V3P2O9 has an ML-estimated forbidden gap of 1.82 electronvolts at room temperature.
Re3O7I7 has an ML-estimated forbidden gap of 1.69 electronvolts at room temperature.
ScPS3 has an ML-estimated forbidden gap of 2.12 electronvolts at room temperature.
RbCo(SO4)2 has an ML-estimated forbidden gap of 2.78 electronvolts at room temperature.